# Output of a DFT surrogate for real and hypothetical materials (not simulated directly)

With ML-r2SCAN+rVV10, we obtain for a (10-2)-oriented C7H2BrCl2N surface (#14) an ionization potential of 5.98 eV.
With ML-r2SCAN, we obtain for FePtAl4 (#166) a Drude plasma frequency of 3.93 eV.
Calculations on the (211) surface of LaSn2 (Fd-3m) with ML-r2SCAN yield a specific surface energy of 0.68 J/m².
Calculations on a ZnS0.25Se0.5Te0.25/Al0.9375In0.0625As heterostructure, coherently strained to (001)-oriented InP with ML-HSE06 + SOC (remark: this method failed a lab check) yield a valence band lineup (first layer measured from the second layer) of -0.18 eV.
With ML-GW (G0W0@r2SCAN), we obtain for InBi3AsSe5 (#111) a predicted energy gap of 0.32 eV.
Calculations on amorphous Hf-Al-Si-Zr-O-N (cation ratio Hf:Al:Si:Zr = 76:14:5:5, N/(N+O) = 0.28) with ML-r2SCAN+rVV10 (remark: a learned potential made the glass) yield a ΔE_f of -3.03 eV/atom.
Calculations on a LaScO3/PbSn0.25Zr0.75O3 heterostructure, coherently strained to (001)-oriented SrTiO3 with an ML model of a dielectric-dependent hybrid + SOC (remark: this method failed a lab check) yield a valence band lineup (first layer measured from the second layer) of -0.68 eV.
Calculations on a film of ZnSnAs2(110) on CuGaSe2(101) with ML-r2SCAN+rVV10 (remark: this method failed a lab check) yield a work of separation of 0.79 J/m².
Calculations on Ti7Si2Ni6B3 (#35) with ML-r2SCAN yield a resistivity ρ at 300 K of 90 μΩ cm.
With ML-HSE06, we obtain for a (001)-oriented Ag2CdSiSe4 surface (#121) (from the bulk band edges) an ionization potential of 5.43 eV.
Calculations on an yttrium dopant on a barium site in barium fluoride (#62) with ML-HSE06 (remark: further charges may be stable) yield an acceptor ionization energy (0/-1) of 8.68 eV.
Calculations on HfAl16Co4Ge3 (#38) with ML-r2SCAN yield a Drude plasma frequency of 3.00 eV.
With ML-HSE06, we obtain for a chlorine dopant on an oxygen site in lanthanum oxyfluoride (#129) (remark: further charges may be stable) an acceptor ionization energy (0/-1) of 5.75 eV.
With an ML model of a learned potential, we obtain for amorphous Si-Ta-Sc-O-N (cation ratio Si:Ta:Sc = 53:26:21, N/(N+O) = 0.4) a specific mass of 4.57 g/cm^3.
Calculations on Li29Zn2O(CN2)15(NH2) (#8) with ML-r2SCAN yield an electronic part of the relative permittivity (ε_el) of 2.74.
Calculations on a dilute Bi impurity in α-chromium with ML-r2SCAN yield an enthalpy of dissolution of the solute from its elemental form of 2.97 eV.
Calculations on a (103)-oriented lithium gallate surface (#141) (from the bulk band edges) with ML-HSE06 yield an ionization potential of 7.37 eV.
With ML-r2SCAN+rVV10 with HSE06 band edges, we obtain for ML GaTe/As(01-12) (remark: this method failed a lab check) a Schottky barrier height for electrons of 0.82 eV.
Calculations on Cs3RbNp2Te6 (#12) with ML-r2SCAN+rVV10 yield a predicted energy gap of 0.77 eV.
With ML-r2SCAN with HSE06 band edges, we obtain for ZrIr2 on an AlN(10-10) substrate (remark: this method failed a lab check) a Schottky barrier height for electrons of 2.90 eV.
With ML-r2SCAN, we obtain for LaNiGe3 (I4mm) a resistivity ρ at 300 K of 21.5 μΩ cm.
With ML-r2SCAN, we obtain for amorphous GaGeZnOx (Ga:Ge:Zn = 40:35:25) (remark: a learned potential made the glass) a static dielectric constant ε_0 of 10.5.
Calculations on amorphous SiO2/HfO2 with an oxide layer of 75% C and 25% Dy with ML-r2SCAN (remark: a learned potential made the glass; this method failed a lab check; the HfO2 is largely crystalline) yield a ΔVt of -0.499 V.
Calculations on amorphous Ga–Sn–Te (40 at.% Ga, 4 at.% Sn and 56 at.% Te) with ML-r2SCAN+rVV10 (remark: a learned potential made the glass) yield a gravimetric density of 5.42 g/cm^3.
Calculations on amorphous Sn–Ge–As–Te (5 at.% Sn, 22 at.% Ge, 15 at.% As and 58 at.% Te) with ML-r2SCAN with HSE06's shift (remark: a learned potential made the glass; this method failed a lab check) yield a predicted E_Tauc of 0.50 eV.
Calculations on Cu5Ge2Se4S3 (P-4m2) with ML-HSE06 yield a predicted energy gap of 0.00 eV.
Calculations on Sc4Li2CuAg (R-3m) with ML-r2SCAN yield a bulk modulus of 60 GPa.
Calculations on CaCdZrTiO6 (#77) with ML-r2SCAN yield a shear modulus of elasticity of 85 GPa.
Calculations on the strontium–sodium anti-site defect pair in NaSrP (#216) (charge: 0) with ML-r2SCAN+rVV10 yield a close anti-site pair energy of 0.78 eV.
Calculations on a (010)-oriented ScCoNi3As4 surface (#14) with ML-r2SCAN+rVV10 yield a work function of 4.77 eV.
With ML-r2SCAN+rVV10, we obtain for TaCu4AgTe4S (#121) a m_h* of 0.60 m0.
With ML-r2SCAN, we obtain for the Ga impurity in Rh at T = 550 K a grain boundary segregation free energy of -0.33 eV.